Surrogate-model predictions

Calculations on hafnium diffusing interstitially in tetragonal stannous oxide (q = +4) with ML-r²SCAN yield a migration barrier of 1.34 eV.

Calculations on substitutional zinc complexed with manganese in an interstitial position (Zn_{Si}–Mnᵢ) in diamond cubic silicon with ML-predicted HSE06 yield a pairing energy for Zn_{Si}′ + Mnᵢ• -> (Zn_{Si}-Mnᵢ)× (positive = bound) of 2.01 eV.

With estimated HSE06, we obtain for phosphorus incorporated on the aluminum sublattice complexed with silicon incorporated on the aluminum sublattice (P_{Al}–Si_{Al}) in w-aluminum nitride a pairing energy for neutral pair from neutral constituents (positive = bound) of 1.45 eV.

Calculations on Si on Hf's site next to Si on O's site in HfO2 (space group Pca21) with ML-estimated HSE06 (remark: shallow levels aren't counted) yield a (0/2−) defect level above the top of the valence band of 3.63 eV.

With ML-predicted HSE06, we obtain for beryllium incorporated on the silicon sublattice complexed with sulfur incorporated on the oxygen sublattice (Be_{Si}–S_{O}) in low quartz (silicon dioxide) a pairing energy for neutral pair from neutral constituents (positive = bound) of 4.26 eV.

Calculations on Cl on C's site next to S on C's site in 4H-SiC (space group P63mc) with ML-predicted HSE06 (remark: shallow levels aren't counted) yield a (5+/4+) defect level below the bottom of the conduction band of 2.12 eV.

Calculations on antimony diffusing interstitially in monoclinic zirconium dioxide (q = +3) with ML-HSE06 yield a migration barrier of 2.42 eV.

Calculations on hafnium diffusing interstitially in diamond-cubic germanium (q = +2) with ML-estimated r²SCAN yield a migration barrier of 1.7 eV.